* TeSe [P3221, trigonal]: ML-r²SCAN+rVV10 (remark: without LO-TO splitting) highest optical phonon frequency at Γ 194 cm^-1
* Fe2VS4 [Cm, monoclinic]: ML-r²SCANh ion-clamped dielectric constant 13.9
* P42/mnm IrO2(110) on I-42d ZnGeAs2(100): ML-r²SCAN+rVV10 with HSE06 band edges (remark: this method failed a lab check) E_c − E_F at the interface 0.78 eV
* amorphous SiYAlOxNy (Si:Y:Al = 50:32:18, O:N = 77:23): an ML model of a learned potential density (d) 3.60 g/cc
* AuHf4 [Ccce, orthorhombic]: ML-r²SCAN average linear thermal expansion coefficient at room temperature 8.0 ×10⁻⁶ K⁻¹
* LiGa5S8 [C2, monoclinic], 300 K: ML-r²SCAN+rVV10 lattice thermal conductivity without isotope scattering 10.3 W/(m·K)
* PdSb on O-terminated diamond(001): ML-r²SCAN energy per unit interface area -0.83 J m⁻²
* Fe14Ge2P5O31 [R-3]: ML-r²SCAN+U heat of formation -1.91 eV atom⁻¹